Estimates for ideal, clean interfaces

At the ML-r2SCAN+rVV10 level, the Al(111) [Fm-3m]/NdZn(110) [Pm-3m] interface shows an ideal work of separation (W_sep) of 2.08 J/m^2.
According to ML-r2SCAN+rVV10, Pd(111) on BaO-ended BaTiO3(001) (cubic perovskite structure) (remark: this method failed a lab check: a work of adhesion's change between two substrates) has a separation work of 0.89 J/m^2.